Approximate values from a learned model for materials that may not exist (not simulated directly)

compound, symmetry, case, theory, remark, result
Ca7Bi2S10(01-1) surface, P-1, -, ML-r²SCAN+rVV10, -, surface energy 0.55 J m-2
Sr3MgTiWO9, P63mc, -, ML-r²SCAN, -, low-frequency dielectric constant 26.2
NiMnAl2O6, R3, -, ML-r²SCAN+U and HSE06, -, low-frequency dielectric constant 11.4
ZnIn4As4S, Pca21, "antisite In on the Zn sublattice, in the growth that favours it most", ML-r²SCAN with HSE06 band edges, further charges may be stable, defect formation enthalpy with the Fermi energy at midgap -0.35 eV
a-SiO2–crystalline Hf interface, -, -, ML-r²SCAN, a learned potential made the glass; this method failed a lab check, effective work function 3.66 eV
La2YNi2, P4/mbm, -, ML-r²SCAN, -, bulk modulus K 56 GPa
Cd2TeSe, R3m, -, ML-G0W0 with spin-orbit coupling, -, predicted energy band gap 1.08 eV
ScZn2Sn2(151) surface, Cmcm, -, ML-RPBE, -, ΔE_H (RPBE) -0.02 eV
TaMoO5, C2/c, -, ML-HSE, -, high-frequency relative permittivity 5.83
nitrate of soda(11-20) surface, R3c, from the bulk band edges, ML-r²SCAN, -, ionization energy 7.31 eV
CH4AgClN2S, Pbca, -, ML-r²SCAN+rVV10, -, shear modulus G 7.8 GPa
Mn2Pt5Ge, Pbam, (041) surface, ML-r²SCAN, -, work function 5.05 eV
V3Ge/GaAs(001), -, -, ML-r²SCAN with HSE06 band edges, this method failed a lab check, Schottky barrier height for electrons 0.72 eV
AlAg2HgRu2F19, P-1, -, ML-r²SCAN, -, hole effective mass 9.5 m0
CuCrWO6, P42nm, -, ML-r²SCAN+U, without LO-TO splitting, ω_max(Γ) 816 1/cm
Fr2Cs3K3Te2Se2, Pna21, -, ML-r²SCAN+rVV10, -, bulk modulus K 14.0 GPa
TlTeHoO6(101) surface, Ima2, -, ML-r²SCAN+rVV10, -, surface energy 1.26 J m-2
Cu12As4S13, I-43m, -, ML-r²SCAN+rVV10, without LO-TO splitting, ω_max(Γ) 382 1/cm
La12In4Te3P3S8, Pnma, -, ML-HSE, -, predicted energy band gap 0.00 eV
amorphous SiO2/HfO2 gate stack with 75% Eu–25% P oxide dipole layer, -, -, ML-r²SCAN, a learned potential made the glass; this method failed a lab check; the HfO2 is largely crystalline, ΔVth -0.417 V
"β-(AlxGa1−x)2O3 (x = 0.375)/β-AlxIn1−xGaO3 (x = 0.75) heterostructure, pseudomorphic on β-AlIn0.25Ga0.75O3(−201)", -, -, an ML model of a dielectric-dependent hybrid+SOC, this method failed a lab check, barrier height for electrons going from β-Al0.75Ga1.25O3 to β-Al0.75In0.25GaO3 -0.05 eV
LiFe4N4, P-43m, -, ML-r²SCAN, -, shear modulus G 64 GPa
CoAl5(BO3)6, P-3, -, ML-r²SCAN, -, formation enthalpy -2.79 eV/atom
monoammonium arsenate, I-42d, -, ML-PBEsol+U, -, low-frequency dielectric constant 5.68